Values estimated by a neural network for real and hypothetical materials (not calculations).

compound; space group; theory; imaginary dielectric function ε2 (interband only) at 1 eV
LaPtAgSn2; P4/nmm; ML-r2SCAN+rVV10; 17.9
Zr4Ir3Au; R-3m; ML-r²SCAN; 40.4
La2Rh4GaGe3; P-4m2; ML-r²SCAN; 35.3
TbPr4Mg2Tc2Au6; Cmm2; ML-r²SCAN; 39.1
Sc2CoNi3Si4; P-4m2, no. 115; ML-r²SCAN; 26.3
Ti6VAl; C2, no. 5; ML-r²SCAN; 43.7
Mg2Fe3Ni2Pt; Fm-3m; ML-r²SCAN; 24.9
Sr3Cu4Ga4; Immm, no. 71; ML-r²SCAN; 31.2
Ti7Te2Mo7Rh2N8; Pc, no. 7; ML-r²SCAN; 40.7
La6InPt5; Cmmm, no. 65; ML-r²SCAN; 23.8
ThZnGa5FePt6; P2/m, no. 10; ML-r²SCAN; 41.5
ZrNi3B4; P-43m, no. 215; ML-r²SCAN; 33.8
Ca2MgIn3; R-3m, no. 166; ML-r²SCAN; 30.3
Pt5Zn6; Immm, no. 71; ML-r²SCAN; 33.0
Sc4Pd2AlIn; R-3m; ML-r²SCAN; 14.6
SrY2S3; P4/mmm, no. 123; ML-r²SCAN; 4.84
YZn27In7CuPt14; R3m; ML-r²SCAN; 44.0
Cr8As3; R-3m; ML-r2SCAN+rVV10; 29.6
CrSnO; P21/c, no. 14; ML-r²SCAN; 24.3
Ga4Ru2GeSi; P-6m2; ML-r²SCAN; 18.6
Zr4InTaC2; P-6m2, no. 187; ML-r²SCAN; 29.7
Au2Ge; P4/nmm, no. 129; ML-r2SCAN+rVV10; 41.1
RhAl6In2; P-62m, no. 189; ML-r²SCAN; 36.6
Pd3Au4Bi; R-3m, no. 166; ML-r²SCAN; 43.3